Estimated by a model fitted to DFT

zinc-blende Si0.5Ge0.5, pair made of vanadium in an interstitial position and substitutional Ba on the Ge site, ordered arrangement of the alloy atoms
functional: surrogate DFT-HSE06
E_bind (positive = bound) for Ba_Ge^-2 + vanadium_i^+1 → (Ba_Ge-vanadium_i)^-1: 1.3 eV

bixbyite In2O3, N at a site normally held by O adjacent to substitutional Nb on the In site
functional: ML-predicted HSE06
E_B (neutral): 2.02 eV

ferroelectric orthorhombic HfO2, nearest-neighbor pair of a tantalum atom occupying a hafnium site and niobium on the hafnium site
functional: ML-predicted HSE06
binding energy at E_F = mid-gap: 0.04 eV

Hf0.5Zr0.5O2 in hafnia's polar orthorhombic form, with Hf and Zr in alternate (001) planes, 1NN complex of one N atom in an interstitial position with the W-on-Hf substitution
functional: ML-predicted HSE06
neutral-state association energy: 1.73 eV

cuprite Cu2O, complex of Ga in place of one Cu atom and a Na atom occupying a Cu site
functional: ML-predicted HSE06
binding energy, neutral complex from neutral partners: 0.08 eV

anatase TiO2 in I41/amd, 1NN complex of F substituting for O with a single N interstitial
functional: ML-predicted HSE06
binding energy (positive if they attract) (F_O(+1) + N_i(+2) → F_O–N_i(+3)): -0.12 eV

CuAu-I ordered InGaAs2, nearest-neighbour pair of Be occupying one Ga site and Ca on the Ga sublattice, an ordered alloy
functional: surrogate HSE06
energy gain upon Be_Ga(-1) + Ca_Ga(-1) + h⁺ → Be_Ga–Ca_Ga(-1): 0.05 eV

zinc-blende BAs, Si substituting for B paired with an extra, interstitial Cu atom
functional: estimated HSE06
energy lowering upon pairing, Si_B(+1) + Cu_i(-1) → Si_B–Cu_i(0): 0.82 eV

3C-SiC, P on the Si site next to interstitial Mn
functional: ML-HSE06
binding energy (positive if they attract) (between neutral defects): 0.35 eV

crystalline InGaZnO4, with Ga and Zn ordered in rows, As_Zn-Zr_Zn pair
functional: ML-HSE06
binding energy (positive if they attract) (As_Zn(+1) + Zr_Zn(+2) + 2 e⁻ → As_Zn–Zr_Zn(+1)): -0.11 eV

HfSiO4 in I41/amd, substitutional Be on the Si site in the first coordination shell of the Al_Si substitutional defect
functional: estimated HSE06
equilibrium binding energy at mid-gap: -0.69 eV

wurtzite GaN, hydrogen atom at an interstitial site paired with an O_i interstitial
functional: estimated HSE06
binding energy for H_i(+1) + O_i(0) → H_i–O_i(+1): 0.94 eV

CaF2 in Fm-3m, tantalum substituting for calcium next to an yttrium atom occupying a calcium site
functional: surrogate HSE06
binding energy in the neutral charge state: 1.32 eV

β-Ga2O3, C on O's site next to Se on O's site
functional: surrogate HSE06
binding energy (positive if they attract) (C_O(+4) + Se_O(0) → C_O–Se_O(+4)): -0.12 eV

bulk 2H-MoS2, Al_Mo-C_S pair
functional: surrogate HSE06
energy gain upon Al_Mo(-2) + C_S(0) → Al_Mo–C_S(-2): 0.46 eV

zinc-blende GaAs in F-43m, substitutional Si on the As site adjacent to the N_i defect
functional: surrogate HSE06
binding energy (positive if they attract) (Si_As(-1) + N_i(+1) → Si_As–N_i(0)): 1.05 eV

m-ZrO2, C on Zr's site next to interstitial O
functional: surrogate HSE06
pair binding energy (C_Zr(0) + O_i(-2) → C_Zr–O_i(-2)): 1.23 eV

α-Al2O3 in R-3c, Cd on Al's site next to Zn on Al's site
functional: ML-predicted HSE06
binding energy evaluated at mid-gap: -0.45 eV

hexagonal La2O3 in P-3m1, first-neighbour pair formed by S on the O sublattice and Ga at a site normally held by O
functional: estimated HSE06
binding energy, neutral complex from neutral partners: 1.02 eV

zinc-blende ZnSe, Ta on the Zn site paired with a Na atom at an interstitial site
functional: estimated HSE06
binding energy (positive if they attract) (between neutral defects): 0.72 eV

zinc-blende InP in F-43m, vacancy of In next to interstitial Cr
functional: estimated HSE06
energy gain upon v_In(-1) + Cr_i(+1) → v_In–Cr_i(0): 2.33 eV

cubic ZnTe, Sn on the Zn site beside a La atom occupying a Zn site
functional: estimated HSE06
binding energy associated with La_Zn(+1) + Sn_Zn(+2) → La_Zn–Sn_Zn(+3): -0.47 eV

Si, pair made of a substitutional silver impurity and vanadium in an interstitial position
functional: ML-estimated HSE06
association energy (Ag_Si^-1 + vanadium_i^+1 -> (Ag_Si–vanadium_i)^0, energy released on pairing): 1.85 eV

beta-Si3N4 in P63/m, I on N's site next to Ta on Si's site
functional: estimated HSE06
fixed-charge binding energy (q = +1): 1.38 eV

h-BN in P63/mmc, nearest-neighbour pair of one Nb atom in place of a host B atom and Fe at an interstitial site
functional: ML-predicted HSE06
reaction energy gain for Nb_B(-1) + Fe_i(0) → Nb_B–Fe_i(-1): 2.55 eV

MgO in Fm-3m, complex of a C_O substitution and Te in place of one O atom
functional: estimated HSE06
fixed-charge binding energy for C_O(-1) + Te_O(0) → C_O–Te_O(-1): 0.76 eV

diamond, 1NN complex of the N_C substitutional defect with a single Bi atom replacing C
functional: ML-HSE06
binding energy (positive if they attract) (Fermi level at the valence band's top): 0.15 eV

bulk 2H-WSe2, extra Li atom between lattice sites and the Hf_W substitutional defect on neighbouring sites
functional: estimated HSE06
pair binding energy at total charge -1: 0.88 eV

hexagonal GeO2, Nb on Ge's site next to a vacancy of Ge
functional: ML-HSE06
complex binding energy with E_F at the host's own trapped hole's level: 2.08 eV

wurtzite ZnO, first-neighbour pair formed by Cl at a site normally held by O and Zn at an interstitial site
functional: estimated HSE06
fixed-charge binding energy (q = +1): -0.62 eV

α-quartz SiO2, Ca substituting for Si paired with N substituting for O
functional: surrogate HSE06
reaction energy gain for Ca_Si(-2) + N_O(-1) → Ca_Si–N_O(-3): -1.99 eV

wurtzite AlN, one Ga atom in place of a host Al atom and the Mn_Al substitutional defect side by side
functional: ML-estimated HSE06
binding energy of the complex formed via Ga_Al(0) + Mn_Al(+1) → Ga_Al–Mn_Al(+1): 0.02 eV